# Output of a DFT surrogate for real and hypothetical materials (not calculations)

We ran ML-r²SCAN+rVV10 with HSE06 band edges on a Sc₃InN(110) [Pm3̄m] contact on BiO₂(001) [C2/c] (remark: this method failed a lab check) and found that its Ec − EF at the interface is 0.2 eV.

When a Tb(0001) [P6₃/mmc] contact on CeO₂(111) [Fm3̄m] is calculated with ML-r²SCAN+rVV10 with HSE06 band edges (remark: this method failed a lab check; 4f levels left out), the Ec − EF at the interface is 0.7 eV.

We ran ML-r²SCAN+rVV10 with HSE06 band edges on a Ti₃InN(110) [Pm3̄m] contact on Tb₂O₂Te(103) [I4/mmm] (remark: this method failed a lab check; 4f levels left out) and found that its Ec − EF at the interface is 0.2 eV.

When a Cu₃Al(100) [Pmmn] contact on InSb(110) [F4̄3m] is calculated with ML-r²SCAN+rVV10 with HSE06 band edges (remark: this method failed a lab check), the Ec − EF at the interface is -0.3 eV.

When Pnma PtSi(101) on Pnna GeAsSe(001) is calculated with ML-r²SCAN+rVV10 with HSE06 band edges (remark: this method failed a lab check), the Ec − EF at the interface is 1.0 eV.

When a MoP(101̄1) [P6̄m2] contact on In₄Se₃(010) [Pnnm] is calculated with ML-r²SCAN+rVV10 with HSE06 band edges (remark: this method failed a lab check), the Ec − EF at the interface is 0.1 eV.

We ran ML-r²SCAN+rVV10 with HSE06 band edges on a Re(0001) [P6₃/mmc] contact on MoS₂(0001) [R3m] (remark: this method failed a lab check) and found that its Ec − EF at the interface is 0.6 eV.

We ran ML-r²SCAN+rVV10 with HSE06 band edges on a W(110) [Pm3̄n] contact on CaMoO₄(001) [I4₁/a] (remark: this method failed a lab check) and found that its Ec − EF at the interface is 0.5 eV.

We ran ML-r²SCAN+rVV10 with HSE06 band edges on a Mg(0001) [P6₃/mmc] contact on InGaAs₂(112) [P4̄m2] [zincblende (110)] (remark: this method failed a lab check) and found that its Ec − EF at the interface is 0.0 eV.

When a W(110) [Im3̄m] contact on Ba₂SnO₄(001) [I4/mmm], lattice match 2 is calculated with ML-r²SCAN+rVV10 with HSE06 band edges (remark: this method failed a lab check), the Ec − EF at the interface is 0.6 eV.

We ran ML-r²SCAN+rVV10 with HSE06 band edges on a CoPt(001) [P4/mmm] contact on GeAsSe(001) [Pnna] (remark: this method failed a lab check) and found that its Ec − EF at the interface is 1.3 eV.

When a TiAl₃(101) [I4/mmm] contact on BaAl₂Te₄(100) [P4/nbm] is calculated with ML-r²SCAN+rVV10 with HSE06 band edges (remark: this method failed a lab check), the Ec − EF at the interface is 0.4 eV.